Estimates, from a fitted model

# ML-estimated bulk modulus K [GPa]; ML-estimated formation enthalpy [eV/atom]; ML-estimated Young's modulus [GPa]; ML-estimated coefficient of thermal conductivity [W/(m K)]
Zr4Cu2O, 144, -0.99, 150, 4.59
Ru0.97S1.92Br0.03, 187, -0.69, 300, 15.8
Rb2Mo3S6, 39.8, -1.04, 57, 2.48
Lu0.77PbAu0.23IO2 (I4/mmm, #139), 52, -1.96, 57, 0.93
AgIn, 68, -0.07, 52, 68
Sr0.3Ba0.7Ge5, 50, -0.28, 67, 4.37
Zn0.96Ga0.0024Cu0.0276Pb0.01CO3, 125, -1.67, 130, 3.38
Ti2CoW2I2O14, 87, -1.98, 110, 1.70
Pr0.2La1.8Sb (I4/mmm), 55, -1.03, 73, 3.63
ordered AlS0.75Se0.25, 38.4, -1.12, 58, 5.5
YOGe3, 84, -1.17, 110, 11.8
Y2Hf2Al4C6Se, 151, -0.81, 250, 13.4
Co4C2O9, 133, -1.42, 150, 4.05
Er2.75RhGe2.25, 98, -0.98, 140, 3.16
ErPt3Ge, 166, -0.97, 170, 7.3
PtPbO2, 103, -0.86, 90, 4.80
Ti0.9Hf0.1N0.93 (Fm-3m, #225), 295, -1.80, 450, 44.4
AlC2Hf3, 170, -0.90, 290, 24.3
Ba0.9Sr0.1Co1.085Cu0.785P2, 77, -0.78, 120, 14.7
Ni3Ga8, 109, -0.30, 140, 41.2
LuP2Ru2, 163, -1.03, 250, 21.5
Sr3(NO4)2 (R-3m), 58, -1.90, 68, 1.46
ZnBrF (P4/nmm, #129), 35.2, -1.86, 45, 2.06
Sr1.99Ba0.01NiO3Cl, 82, -2.40, 100, 2.42
Cu0.01Li0.99N3, 18.8, 0.07, 35, 3.21
YAs5O14, 61, -1.79, 90, 3.41
In0.4959Al0.0431Nb3Te4, 73, -0.53, 90, 1.48
Ni3Ru, 219, 0.05, 250, 63
KDyHf3O10, 159, -3.42, 190, 2.36
Na6Ca2Te5 (C2/m, #12), 25.7, -1.29, 36, 1.78
Hg3N2, 59, 0.44, 50, 3.06
MgN2O6, 28.0, -0.97, 37, 3.21